Surrogate-model predictions

At the ML-predicted r2SCAN+rVV10 level, P31c Si3N4(10-10) on a Fd-3m MgAl2O4(110) substrate shows a W_sep of 2.97 J m-2.
According to ML-predicted r2SCAN+rVV10, Fm-3m Pd(100) on a Pnnm CaBr2(010) substrate (remark: this method failed a lab check: work of separation) has a W_sep of 0.84 J m-2.
At the ML-predicted r2SCAN+rVV10 level, Cmcm TiSi2(001) on an I-42d CdSiAs2(110) substrate (remark: this method failed a lab check: work of separation) shows a W_sep of 1.31 J m-2.
According to ML-predicted r2SCAN+rVV10, Pnma P2O5(100) on a Fm-3m ZrO2(110) substrate has a W_sep of 0.59 J m-2.
At the ML-predicted r2SCAN+rVV10 level, Ag(001)/MoC(10−11) (remark: this method has passed no lab check, and failed one on pairs that react) shows a W_sep of 2.35 J m-2.
At the ML-predicted r2SCAN+rVV10 level, Cmc21 Bi2SiO5(100) on I4/mmm Sr2TiO4(001) shows a W_sep of 1.45 J m-2.
At the ML-predicted r2SCAN+rVV10 level, P6/mmm NbAu2(10-10) on a Pm-3m MgPd(100) substrate shows a W_sep of 3.79 J m-2.
According to ML-predicted r2SCAN+rVV10, Pm-3m Ti3InN(110) on a C2/m TaAs2(20-1) substrate has a W_sep of 3.62 J m-2.
According to ML-predicted r2SCAN+rVV10, R-3m CuAlO2(01-12) on an I4/m Ba2CaWO6(112) substrate has a W_sep of 1.15 J m-2.
At the ML-predicted r2SCAN+rVV10 level, AgMg(110)/YB2(10−11) (remark: this method has passed no lab check, and failed one on pairs that react) shows a W_sep of 1.87 J m-2.
At the ML-predicted r2SCAN+rVV10 level, C2/m AlNbO4(20-1) on a Cmce BaSiN2(010) substrate shows a W_sep of 0.8 J m-2.
According to ML-predicted r2SCAN+rVV10, P-6m2 LiPd(10-10) on P42/mnm SnO2(100) (remark: this method failed a lab check: work of separation) has a W_sep of 1.8 J m-2.
According to ML-predicted r2SCAN+rVV10, Pa-3 MgTe2(100) on R-3m BaTiF6(10-10) has a W_sep of 0.43 J m-2.
According to ML-predicted r2SCAN+rVV10, P63/mmc Ti(10-10) on I41/amd YPO4(110) (remark: this method failed a lab check: work of separation) has a W_sep of 1.89 J m-2.
At the ML-predicted r2SCAN+rVV10 level, Fm-3m Ag(111) on a Fm-3m Pt(100) substrate shows a W_sep of 3.21 J m-2.
At the ML-predicted r2SCAN+rVV10 level, Fm-3m Ir(111) on a Pm-3m ScRh3(110) substrate shows a W_sep of 4.39 J m-2.
At the ML-predicted r2SCAN+rVV10 level, P42/mnm RuO2(101) on Fm-3m NbN(100) shows a W_sep of 2.74 J m-2.
At the ML-predicted r2SCAN+rVV10 level, P6_3/mmc Ta3AlC2(0001) on a P6/mmm TaB2(10-11) substrate shows a W_sep of 4.97 J m-2.
At the ML-predicted r2SCAN+rVV10 level, Fm-3m SrCl2(111) on a Pnma SrCaSn(001) substrate shows a W_sep of 0.49 J m-2.
At the ML-predicted r2SCAN+rVV10 level, Al(111)/polar orthorhombic hafnia-type ZrO2(110) (remark: this method failed a lab check: a work of adhesion's change between two substrates) shows a W_sep of 1.44 J m-2.
According to ML-predicted r2SCAN+rVV10, Pm-3m LaMg(110) on a C2/m Al2O3(100) substrate (remark: this method failed a lab check: work of separation) has a W_sep of 0.8 J m-2.
According to ML-predicted r2SCAN+rVV10, Cmcm VB(010) on Pnnm RuAs2(101) (remark: this method failed a lab check: work of separation) has a W_sep of 3.91 J m-2.
According to ML-predicted r2SCAN+rVV10, Fd-3m HfMo2(100) on a P6/mmm AlB2(0001) substrate has a W_sep of 5 J m-2.
At the ML-predicted r2SCAN+rVV10 level, R-3m Ti5Al2C3(0001) on I41/amd TiO2(112) (remark: this method failed a lab check: work of separation) shows a W_sep of 2.93 J m-2.
According to ML-predicted r2SCAN+rVV10, P6_3/mmc Mg(10-11) on a Fm-3m LaP(100) substrate (remark: this method failed a lab check: work of separation) has a W_sep of 0.99 J m-2.
According to ML-predicted r2SCAN+rVV10, Pm-3m VTc(110) on a P6_3mc MgTe(11-20) substrate (remark: this method failed a lab check: work of separation) has a W_sep of 1.54 J m-2.
At the ML-predicted r2SCAN+rVV10 level, Pm-3m VIr3(110) on a Pnma PtSi(100) substrate shows a W_sep of 4.57 J m-2.
According to ML-predicted r2SCAN+rVV10, Pm-3m FeNi3(110) on a P-62m SrAs(10-10) substrate (remark: this method failed a lab check: work of separation) has a W_sep of 2.39 J m-2.
At the ML-predicted r2SCAN+rVV10 level, R32 Ni3S2(01-12) on an Im-3m Mo(100) substrate shows a W_sep of 4.41 J m-2.
At the ML-predicted r2SCAN+rVV10 level, Pm-3m TiRe(100) on P63/mmc Ru2B3(10-12) shows a W_sep of 5.49 J m-2.
At the ML-predicted r2SCAN+rVV10 level, P4_2/mnm Bi2MgO6(110) on a P-4m2 AlGaAs2(100) [zincblende (110)] substrate shows a W_sep of 3.85 J m-2.
According to ML-predicted r2SCAN+rVV10, P2_13 PdGa(100) on a Pm-3m TiIr3(100) substrate has a W_sep of 3.69 J m-2.